Output of a DFT surrogate for possibly hypothetical materials (not first-principles results).

HfZr3Ti4Cr4O28 (space group P21212), O on Hf's site
functional: ML-HSE
remark: further charges may be stable
acceptor level (-/0) above Ev: 1.89 eV

NbS3 (space group P-1), Cl on S's site
functional: ML-HSE
remark: further charges may be stable
acceptor level (-/0) above Ev: 0.69 eV

Li₃P₇ (space group P2₁2₁2₁, orthorhombic), O_{P} center
functional: ML-DD-RSH-CAM
remark: further charges may be stable
acceptor level (-/0) above Ev: 1.31 eV

Ca₂SiTi₄ (space group P2₁/c, monoclinic), V_{Ti} center
functional: ML-DD-RSH-CAM
remark: further charges may be stable
acceptor level (-/0) above Ev: 0.75 eV

Ge3TeSe2 (space group P3m1), Al on Ge's site
functional: ML-r2SCAN+rVV10 with HSE06 band edges
remark: further charges may be stable
acceptor level (-/0) above Ev: 0.28 eV

Al2BiSb (space group I-42d), Mg on Al's site
functional: ML-HSE
remark: further charges may be stable
acceptor level (-/0) above Ev: 0.02 eV

Al₆Se₇ (space group P2₁/m, monoclinic), V_{Al} center
functional: ML-r2SCAN+rVV10 with HSE06 band edges
remark: further charges may be stable
acceptor level (-/0) above Ev: 0.13 eV

CdNbSbO6 (space group P-31c), Ti on Nb's site
functional: ML-r2SCAN with HSE06 band edges
remark: further charges may be stable
acceptor level (-/0) above Ev: 1.16 eV